Machine-learning estimates, not calculations

crystal; case; functional; migration energy [eV]
ZrO2; S on the O site paired with a O vacancy in the +2 charge state, tetragonal; ML-estimated r2SCAN; 1.49